Surrogate-model predictions

Within surrogate DFT-HSE06, the complex formed by Ge replacing Si and P replacing Si in β-Si3N4 is found to have a binding energy (positive if they attract) (Ge_Si(-2) + P_Si(-3) → Ge_Si–P_Si(-5)) of -1.52 eV.

Within ML-estimated DFT-HSE06, the complex formed by Hf replacing In and Ti replacing In in cubic InP (space group F-43m, cubic) is found to have a binding energy (positive if they attract) (Hf_In(+1) + Ti_In(0) → Hf_In–Ti_In(+1)) of 0.01 eV.

Ta on Ca's site next to Te on F's site in CaF2 (space group Fm-3m) was studied in surrogate DFT-HSE06, where its binding energy (positive if they attract) (Ta_Ca(+2) + Te_F(0) → Ta_Ca–Te_F(+2)) equals 2.75 eV.

Ca on In's site next to O on In's site in bixbyite In2O3 (space group Ia-3) was studied in estimated DFT-HSE06, where its binding energy (positive if they attract) (Ca_In(-1) + O_In(+1) → Ca_In–O_In(0)) equals 1.12 eV.

Within estimated DFT-HSE06, interstitial Be next to interstitial Cu in C (space group Fd-3m) is found to have a binding energy (positive if they attract) (Be_i(0) + Cu_i(-1) → Be_i–Cu_i(-1)) of 1.4 eV.

P on Si's site next to Se on Ge's site in zinc-blende SiGe (space group F-43m) (an ordered alloy) was studied in ML-estimated DFT-HSE06, where its binding energy (positive if they attract) (P_Si(+1) + Se_Ge(0) + e⁻ → P_Si–Se_Ge(0)) equals 0.95 eV.

The complex formed by Hf replacing Al and Sb replacing La in rhombohedral AlLaO3 was studied in ML-estimated DFT-HSE06, where its binding energy (positive if they attract) (Hf_Al(+1) + Sb_La(0) → Hf_Al–Sb_La(+1)) equals 0.3 eV.

Within estimated DFT-HSE06, the complex formed by Ga replacing Sn and interstitial Cu in alpha-SnO is found to have a binding energy (positive if they attract) (Fermi level at the conduction band's bottom) of 0.51 eV.

Within ML-predicted DFT-HSE06, the complex formed by a substitutional S atom and interstitial vanadium in diamond cubic Si is found to have a binding energy (positive if they attract) (S_Si(0) + vanadium_i(+1) → S_Si–vanadium_i(+1)) of 1.6 eV.

The complex formed by P replacing Si and Ti replacing Si in orthorhombic Si2N2O (space group Cmc2_1, orthorhombic) was studied in ML-predicted DFT-HSE06, where its binding energy (positive if they attract) (P_Si(+1) + Ti_Si(0) → P_Si–Ti_Si(+1)) equals 0.32 eV.

Within ML-estimated DFT-HSE06, the complex formed by Ga replacing Hf and Zn replacing Si in tetragonal HfSiO4 (space group I4_1/amd, tetragonal) is found to have a binding energy (positive if they attract) (Ga_Hf(0) + Zn_Si(+1) → Ga_Hf–Zn_Si(+1)) of 0.93 eV.

Within surrogate DFT-HSE06, the complex formed by As replacing Si and Te replacing Si in 4H-SiC is found to have a binding energy (positive if they attract) (between neutral defects) of 0.21 eV.

Within surrogate DFT-HSE06, the complex formed by interstitial Co and interstitial Li in diamond-cubic Ge is found to have a binding energy (positive if they attract) (Fermi level at the conduction band's bottom) of 0.02 eV.

Within ML-predicted DFT-HSE06, interstitial Be next to interstitial Ni in anatase TiO2 (space group I41/amd) is found to have a binding energy (positive if they attract) (Fermi level at mid-gap) of -0.34 eV.

Within ML-DFT-HSE06, Mg on Hf's site next to S on O's site in HfZrO4 (space group Pc) (an ordered alloy) is found to have a binding energy (positive if they attract) (Mg_Hf(-2) + S_O(+6) → Mg_Hf–S_O(+4)) of 4 eV.

Within ML-estimated DFT-HSE06, the complex formed by a missing O atom and an Al interstitial in alpha-Al2O3 (space group R-3c, rhombohedral) is found to have a binding energy (positive if they attract) (Fermi level at the conduction band's bottom) of 3.8 eV.

Within ML-predicted DFT-HSE06, the complex formed by P replacing Te and interstitial N in cubic ZnTe (space group F-43m, cubic) is found to have a binding energy (positive if they attract) (Fermi level at the valence band's top) of 1.17 eV.

The complex formed by Ca replacing Ga and Si replacing Ga in beta-Ga2O3 (space group C2/m, monoclinic) was studied in surrogate DFT-HSE06, where its binding energy (positive if they attract) (Fermi level at the host's own trapped hole's level) equals 0.12 eV.

Within ML-estimated DFT-HSE06, the complex formed by Ag replacing Ga and Se replacing As in zinc blende GaAs (space group F-43m, cubic) is found to have a binding energy (positive if they attract) (Ag_Ga(-1) + Se_As(+1) → Ag_Ga–Se_As(0)) of 0.68 eV.

Within estimated DFT-HSE06, the complex formed by Li replacing Ga and interstitial K in wurtzite GaN is found to have a binding energy (positive if they attract) (Li_Ga(0) + K_i(+1) → Li_Ga–K_i(+1)) of 0.8 eV.

Within estimated DFT-HSE06, the complex formed by Ge replacing Mg and Hf replacing Mg in cubic MgO (space group Fm-3m, cubic) is found to have a binding energy (positive if they attract) (Ge_Mg(0) + Hf_Mg(0) → Ge_Mg–Hf_Mg(0)) of 1.4 eV.

The complex formed by Se replacing O and interstitial Ni in rutile SnO2 (space group P4_2/mnm, tetragonal) was studied in ML-estimated DFT-HSE06, where its binding energy (positive if they attract) (between neutral defects) equals 0.38 eV.

Within ML-DFT-HSE06, the complex formed by C replacing O and C replacing O in hexagonal La2O3 is found to have a binding energy (positive if they attract) (between neutral defects) of 3.75 eV.

Within ML-estimated DFT-HSE06, B on Si's site next to a vacancy of Si in α-quartz SiO2 (space group P3221) is found to have a binding energy (positive if they attract) (between neutral defects) of 1.58 eV.

Within ML-DFT-HSE06, the complex formed by Nb replacing Zn and Zr replacing Zn in zinc blende ZnS is found to have a binding energy (positive if they attract) (Nb_Zn(+1) + Zr_Zn(0) → Nb_Zn–Zr_Zn(+1)) of 0.39 eV.

Within estimated DFT-HSE06, the complex formed by P replacing Ga and Ti replacing Ga in CuAu-type In0.5Ga0.5As (an ordered alloy) is found to have a binding energy (positive if they attract) (P_Ga(+2) + Ti_Ga(+1) → P_Ga–Ti_Ga(+3)) of -0.5 eV.

Within ML-predicted DFT-HSE06, the complex formed by F replacing O and interstitial vanadium in argutite (GeO2) is found to have a binding energy (positive if they attract) (Fermi level at the conduction band's bottom) of 0.53 eV.

The complex formed by Si replacing O and interstitial Co in o-HfO2 (space group Pca2_1, orthorhombic) was studied in ML-predicted DFT-HSE06, where its binding energy (positive if they attract) (Si_O(0) + Co_i(+1) → Si_O–Co_i(+1)) equals 1.33 eV.

The complex formed by Mo replacing Ti and interstitial H in tetragonal TiSrO3 was studied in estimated DFT-HSE06, where its binding energy (positive if they attract) (Mo_Ti(+1) + H_i(+1) → Mo_Ti–H_i(+2)) equals -0.11 eV.

The complex formed by Si replacing Cu and Zn replacing Cu in cuprite (Cu2O) was studied in ML-estimated DFT-HSE06, where its binding energy (positive if they attract) (Fermi level at mid-gap) equals -0.19 eV.

Within ML-estimated DFT-HSE06, the complex formed by Cl replacing O and Ta replacing Sc in bixbyite Sc2O3 is found to have a binding energy (positive if they attract) (Cl_O(-1) + Ta_Sc(-1) → Cl_O–Ta_Sc(-2)) of 1.1 eV.

The complex formed by Cu replacing B and interstitial Co in h-BN was studied in surrogate DFT-HSE06, where its binding energy (positive if they attract) (Cu_B(0) + Co_i(+1) → Cu_B–Co_i(+1)) equals 3.16 eV.